Estimates from a network trained on simulations for real and hypothetical materials.

| Compound | Symmetry | Theory | mh* (DOS) [m0] |
|---|---|---|---|
| Na₂PuI₆ | P3̄1m, no. 162 | ML-r²SCAN+rVV10 | 2.97 |
| TeI4 | C2/c | ML-r²SCAN+rVV10 | 3.66 |
| Gd2YScO6 | P21/c | ML-DFT-r2SCAN | 3.39 |
| C14H6F2CuV2O8 | P-1 | ML-r²SCAN+rVV10 | 11.8 |
| KYTiF6 | P312 | ML-r²SCAN+U+rVV10 | 28.0 |
| Bi₁₀O₁₂(SeO₄)₃ | C2, no. 5 | ML-DFT-r2SCAN | 8.0 |
| Rb₃CrH₆ | P2₁2₁2₁, no. 19 | ML-r²SCAN+U | 33.4 |
| Ba3Ti2MoO9 | C2/m | ML-r²SCAN+U | 5.0 |
| RbLaSnTe₄ | P2₁/m, no. 11 | ML-r²SCAN+rVV10 | 0.99 |
| Ba₂SiSe₄ | Pnma, no. 62 | ML-r²SCAN+rVV10 | 1.66 |
| ZnAl₂Se₂O₂ | C2/m, no. 12 | ML-DFT-r2SCAN | 1.93 |
| MgSnMoO₆ | P4₂nm, no. 102 | ML-DFT-r2SCAN | 2.06 |
| Rb₃TiTe₃ | C2/m, no. 12 | ML-r²SCAN+rVV10 | 12.0 |
| Ca₅Hf₃F₂₂ | P2₁2₁2, no. 18 | ML-DFT-r2SCAN | 13.6 |
| BaSn₃O₄ | P6̄2c, no. 190 | ML-DFT-r2SCAN | 2.08 |
| Sr₅Fe₃Cl₁₉ | Cc, no. 9 | ML-r²SCAN+U | 7.3 |
| BaSc₈Ti₄Ni₃O₂₄ | R3m, no. 160 | ML-r²SCAN+U | 10.9 |
| NaCrVCl₆ | P2₁/m, no. 11 | ML-r²SCAN+U | 11.3 |
| SrBaP₂O₇ | P2₁/c, no. 14 | ML-DFT-r2SCAN | 10.7 |
| Ho₂Ag₄Te₇O₁₇ | P3̄, no. 147 | ML-r²SCAN+rVV10 | 6.9 |
| Fr3Li3Zn3SiS8 | P-1 | ML-r²SCAN+rVV10 | 4.0 |
| Cr2Ga3Ag3As6S21 | P4mm | ML-r²SCAN+rVV10 | 3.53 |
| Na8H4CuN2O4 | Pnma | ML-r²SCAN+rVV10 | 12.0 |
| Rb₂GaNpCl₆ | C2/m, no. 12 | ML-r²SCAN+rVV10 | 11.8 |